Surrogate-model predictions

According to surrogate hybrid DFT (HSE06), Fe_Al-In_Al in sapphire (alumina) has a complex binding energy (> 0 is attractive) for Fermi energy at mid-gap of 0.07 eV.